| Compound | Space group | Theory | Electron-phonon resistivity at 300 K [μΩ·cm] |
|---|---|---|---|
| V2CoAl3 | P63/mmc | ML-r2SCAN | 58 |